Rough figures, taken from calculations and perturbed at random

zircon-type HfSiO₄, V_O-N_O pair
functional: approximate DFT-HSE06
remark: the host may rearrange around N_O–v_O(+7); N_O–v_O(+7) may not be converged; N_O(+5) may not be converged; the host may rearrange around N_O(+5)
binding energy (positive if they attract) (N_O(+5) + v_O(+2) → N_O–v_O(+7)): -2.58 eV